Machine-learning estimates, not calculations

fcc Th(100)/monoclinic NbTe₂(201̄) by ML-predicted r2SCAN+rVV10 → ideal work of separation 1.84 J m-2
fcc Al(100)/cubic YIr₂(100) by ML-predicted r2SCAN+rVV10 → ideal work of separation 4.06 J m-2
fcc Pt(111)/cubic Ar(110) by ML-predicted r2SCAN+rVV10 (remark: this method failed a lab check: work of separation) → ideal work of separation 0.23 J m-2
hexagonal VB₂(101̄1)/hexagonal Si₃N₄(101̄0) by ML-predicted r2SCAN+rVV10 (remark: this method failed a lab check: work of separation) → ideal work of separation 2.67 J m-2
rhombohedral RhF₃(011̄2)/tetragonal Ca₃BN₃(110) by ML-predicted r2SCAN+rVV10 → ideal work of separation 1.74 J m-2
Pm-3m TmIn3(110) on Pnnm CaBr2(110) by ML-predicted r2SCAN+rVV10 (remark: this method failed a lab check: work of separation) → ideal work of separation 0.58 J m-2
hexagonal Pd₂Ge(101̄0)/monoclinic TaAs₂(201̄) by ML-predicted r2SCAN+rVV10 → ideal work of separation 2.32 J m-2
cubic ScSb(100)/hexagonal Mg(101̄0) by ML-predicted r2SCAN+rVV10 → ideal work of separation 1.01 J m-2
hexagonal Cd(101̄1)/monoclinic Ni₅Ge₃(110) by ML-predicted r2SCAN+rVV10 → ideal work of separation 2.2 J m-2
fcc Pd(110)/orthorhombic ScAlN₂(110) [wurtzite (10-10)] by ML-predicted r2SCAN+rVV10 (remark: this method failed a lab check: work of separation) → ideal work of separation 2.68 J m-2
P6222 TaGe2(10-10) on I4/mcm Mo5Si3(110) by ML-predicted r2SCAN+rVV10 → ideal work of separation 3.54 J m-2
tetragonal TiSb₂(101)/A15 Nb₃Au(110) by ML-predicted r2SCAN+rVV10 → ideal work of separation 3.1 J m-2
fcc Pb(100)/hexagonal CaAgAs(101̄0) by ML-predicted r2SCAN+rVV10 (remark: this method failed a lab check: work of separation) → ideal work of separation 1.21 J m-2
tetragonal Hf₂Ge(211)/monoclinic CaGa₄O₇(110) by ML-predicted r2SCAN+rVV10 (remark: this method failed a lab check: work of separation) → ideal work of separation 2.28 J m-2
cubic Fe(111)/B20 PdGa(111) by ML-predicted r2SCAN+rVV10 → ideal work of separation 3.93 J m-2
P-3m1 Sc2C(0001) on Immm V3B4(001) by ML-predicted r2SCAN+rVV10 → ideal work of separation 3.08 J m-2